Surrogate-model predictions

ML-r2SCAN+rVV10 predicts that a TaIr₃(100)/potassium zinc fluoride (100) junction (remark: this method failed a lab check: work of separation) has an interfacial work of separation of 1.93 J/m². ML-r2SCAN+rVV10 gives the S-terminated Ti₂SC(0001)/tin(100) interface (remark: this method has passed no lab check, and failed one on pairs that react) an interfacial work of separation of 1.09 J/m². ML-r2SCAN+rVV10 predicts that a titanium digermanide (010)/YGa₂(0001) junction has an interfacial work of separation of 2.62 J/m². ML-r2SCAN+rVV10 predicts that a ZrW₂(110)/Y₆WO₁₂(10-11) junction (remark: this method failed a lab check: work of separation) has an interfacial work of separation of 2.25 J/m². ML-r2SCAN+rVV10 predicts that P42/mnm CrO2(100) on Pm-3m TmTl(110) has an interfacial work of separation of 3.59 J/m². ML-r2SCAN+rVV10 gives Na(110) on Sr-ended SrHfO3(101) (orthorhombic perovskite structure) (remark: this method failed a lab check: a work of adhesion's change between two substrates) an interfacial work of separation of 0.54 J/m². ML-r2SCAN+rVV10 gives a LaPb₃(100)/ruthenium(10-11) junction an interfacial work of separation of 3.03 J/m². ML-r2SCAN+rVV10 gives a SrPd₂(111)/lithium telluride (111) junction (remark: this method failed a lab check: work of separation) an interfacial work of separation of 0.96 J/m². ML-r2SCAN+rVV10 predicts that a Hf₅Te₄(110)/Cu₃Au(110) junction has an interfacial work of separation of 1.68 J/m². ML-r2SCAN+rVV10 gives a magnesium stannide (110)/indium oxyfluoride (011) junction an interfacial work of separation of 1.7 J/m². ML-r2SCAN+rVV10 gives a V₈N(100)/KSmS₂(10-14) junction (remark: this method failed a lab check: work of separation) an interfacial work of separation of 1.91 J/m². ML-r2SCAN+rVV10 predicts that a rhodium(100)/Ta₃Al₂C(100) junction has an interfacial work of separation of 5.6 J/m². ML-r2SCAN+rVV10 predicts that a thorium monophosphide (100)/lead zirconate (100) junction (remark: this method failed a lab check: work of separation) has an interfacial work of separation of 1.16 J/m². ML-r2SCAN+rVV10 gives an AuSn(10-11)/terbium monotelluride (100) junction an interfacial work of separation of 1.35 J/m². ML-r2SCAN+rVV10 predicts that a Zr₃AlN(010)/platinum(100) junction has an interfacial work of separation of 6.18 J/m². ML-r2SCAN+rVV10 predicts that a β-W(100)/Nb₃Si(100) junction has an interfacial work of separation of 5.82 J/m². ML-r2SCAN+rVV10 predicts that a TbHg(110)/titanium aluminum carbide 312 (0001) junction has an interfacial work of separation of 3.1 J/m². ML-r2SCAN+rVV10 predicts that the SnO2-terminated barium stannate (001)/palladium(111) interface (remark: this method failed a lab check: a work of adhesion's change between two substrates) has an interfacial work of separation of 1.87 J/m². ML-r2SCAN+rVV10 gives a ThNi₂(10-10)/copper(111) junction an interfacial work of separation of 3.2 J/m². ML-r2SCAN+rVV10 gives a zinc indium telluride (001)/niobium pentoxide (001) junction an interfacial work of separation of 0.32 J/m². ML-r2SCAN+rVV10 gives a titanium dioxide (112) [I4₁/amd]/potassium hydride (110) junction an interfacial work of separation of 0.46 J/m². ML-r2SCAN+rVV10 predicts that P3121 Se(10-10) on P4/nmm LaOBr(001) has an interfacial work of separation of 0.21 J/m². ML-r2SCAN+rVV10 gives a VTc(100)/magnesium oxide (100) junction (remark: this method failed a lab check: work of separation) an interfacial work of separation of 2.83 J/m². ML-r2SCAN+rVV10 predicts that a silver sulfate (111)/Ba₂ZrS₄(001) junction has an interfacial work of separation of 1.11 J/m². ML-r2SCAN+rVV10 gives P-3m1 PtSe2(0001) on P63/mmc Nb2AlC(0001) an interfacial work of separation of 2.68 J/m². ML-r2SCAN+rVV10 gives a hafnium ditelluride (0001)/scandium oxysulfide (0001) junction (remark: this method failed a lab check: work of separation) an interfacial work of separation of 0.28 J/m². ML-r2SCAN+rVV10 gives a triclinic HZO(101) [baddeleyite (-101)]/cadmium cyanamide (01-12) junction an interfacial work of separation of 1.47 J/m². ML-r2SCAN+rVV10 gives Ba(110) on Nb-ended Nb2AlC(0001) (211 MAX structure) (remark: this method has passed no lab check, and failed one on pairs that react) an interfacial work of separation of 2.03 J/m². ML-r2SCAN+rVV10 gives a Ta₃B₂(100)/tungsten diphosphide (010) junction an interfacial work of separation of 3.75 J/m². ML-r2SCAN+rVV10 predicts that a pentatantalum trisilicide (110)/strontium chloride (111) junction (remark: this method failed a lab check: work of separation) has an interfacial work of separation of 0.67 J/m². ML-r2SCAN+rVV10 gives a hafnium(0001)/monoclinic molybdenum dioxide (010) junction an interfacial work of separation of 4.3 J/m². ML-r2SCAN+rVV10 gives a FeAl₃Si₂(110)/thallium bismuth telluride (01-12) junction (remark: this method failed a lab check: work of separation) an interfacial work of separation of 0.98 J/m².